| formula | space group | system | functional | estimated gap at face [eV] |
|---|---|---|---|---|
| RbCrP$_{2}$O$_{7}$ (0 0 1) surface | #2 | - | ML-r2SCAN+U | 2.31 |
| CaGaO(AsO4) | C2/c | (110) surface | ML-r²SCAN | 2.80 |